{"formula": "amorphous La56Ga44 oxynitride with 23% N", "xc": "ML-r²SCAN", "remark": "a learned potential made the glass", "DC dielectric constant": 21.7}
{"formula": "Tl(0001) bonded to cubic perovskite-type SrVO3(110)", "xc": "ML-r²SCAN+rVV10", "remark": "this method failed a lab check", "W_sep [J/m²]": 0.55}
{"formula": "InAs0.75P0.25–In0.875Al0.125As0.9375P0.0625 heterointerface grown on GaSb(001)", "xc": "ML-HSE06 + SOC", "remark": "this method failed a lab check", "band offset CBM(In0.875Al0.125As0.9375P0.0625) − CBM(InAs0.75P0.25) [eV]": 0.07}
{"formula": "amorphous B0.7Ga0.3O1.5 on Ge", "xc": "ML-r²SCAN with hybrid band edges", "remark": "a learned potential made the glass; this method failed a lab check", "electron barrier height [eV]": 3.07}
{"formula": "Ag2HgSnTeSe3", "sg": "Cm", "xc": "ML-GW (G0W0 from HSE06)", "estimated band gap [eV]": 0.45}
{"formula": "trigonal Mg4Nb2O9", "sg": "P3c1", "xc": "ML-r²SCAN", "estimated band gap [eV]": 4.18}
{"formula": "tetragonal Hf2NiPdGe2", "sg": "P-4m2", "xc": "ML-r²SCAN", "compression modulus [GPa]": 155}
{"formula": "rhombohedral K4ZnAs2", "sg": "R-3m", "case": "substitutional Ho impurity at the Zn site (Ho_Zn)", "xc": "ML-HSE", "remark": "further charges may be stable; 4f levels left out", "acceptor ionization energy (0/1-) [eV]": 1.66}
{"formula": "tetragonal Ca2ZrO4", "sg": "I4/mmm", "case": "interstitial H (H_i)", "xc": "an ML model of the study of a defect (r²SCAN, against HSE06's band edges)", "remark": "further charges may be stable", "formation energy of the defect with the Fermi level at mid-gap, under growth conditions that favour it [eV]": 0.58}
{"formula": "Mo49Co16Si11B24 amorphous alloy (at.%)", "xc": "ML-r²SCAN", "remark": "a learned potential made the glass", "formation energy [eV/atom]": -0.06}
{"formula": "orthorhombic RbSrSb", "sg": "Pnma", "case": "substitutional C impurity at the Sb site (C_Sb)", "xc": "ML-r²SCAN with HSE06 band edges", "remark": "further charges may be stable", "acceptor ionization energy (0/1-) [eV]": 1.51}
{"formula": "monoclinic KTaS5", "sg": "P2_1/c", "case": "(001) surface plane", "xc": "ML-r²SCAN", "surface energy σ [J/m²]": 0.13}
{"formula": "cubic CdS(110) with a defect chalcopyrite ZnAl2Te4(100) overlayer", "xc": "ML-r²SCAN+rVV10", "remark": "this method failed a lab check", "W_sep [J/m²]": 0.23}
{"formula": "orthorhombic Al3AsS3", "sg": "Amm2", "xc": "ML-r²SCAN+rVV10", "isotopically pure average lattice thermal conductivity at 300 K (r2SCAN, BTE) [W/m·K]": 15.9}
{"formula": "amorphous Zn82In18 oxide", "xc": "ML-r²SCAN", "remark": "a learned potential made the glass", "DC dielectric constant": 13.0}
{"formula": "monoclinic Y5Sc3As5", "sg": "Pm", "xc": "ML-r²SCAN", "bulk resistivity at room temperature [μΩ cm]": 110}